Estimates for ideal, clean interfaces

Li(110) on CrB-structured TaB(111) / ML-r2SCAN+rVV10 (remark: this method has passed no lab check, and failed one on pairs that react) / work of separation: 2.28 J/m²
R-3m B13C2(01-12)/Cmcm Ta3N5(001) interface / ML-r2SCAN+rVV10 (remark: this method failed a lab check: work of separation) / work of separation: 3.44 J/m²
Fddd RuGa2(001)/F-43m GaAs(110) interface / ML-r2SCAN+rVV10 / work of separation: 1.45 J/m²
Pm-3m SrHg(111) on Pm-3m BaSnO3(100) / ML-r2SCAN+rVV10 (remark: this method failed a lab check: work of separation) / work of separation: 2.39 J/m²
Pnma Ni2Ge(001) on Cmcm Fe3Al2Si4(010) / ML-r2SCAN+rVV10 / work of separation: 4.51 J/m²
Cd(0001) on Zr-terminated orthorhombic perovskite-structured SrZrO3(010) / ML-r2SCAN+rVV10 (remark: this method failed a lab check: a work of adhesion's change between two substrates) / work of separation: 0.7 J/m²
Pm-3m VRh3(100) on I-4 Zr3Te(100) / ML-r2SCAN+rVV10 / work of separation: 3.72 J/m²
Fd-3m ScNi2(110) on P213 PtAl(110) / ML-r2SCAN+rVV10 / work of separation: 4.37 J/m²
Pm-3m TmIn3(110)/Pnma Ca3SiO(100) interface / ML-r2SCAN+rVV10 (remark: this method failed a lab check: work of separation) / work of separation: 1.59 J/m²
P6/mmm LaCu2(10-10) on Im-3m Li(111) / ML-r2SCAN+rVV10 / work of separation: 1.98 J/m²
F-43m InAs(110)/C2/m BiS2(10-1) interface / ML-r2SCAN+rVV10 / work of separation: 0.59 J/m²
P6_3/mmc Zr(0001)/Pm-3m YAg(111) interface / ML-r2SCAN+rVV10 / work of separation: 2.48 J/m²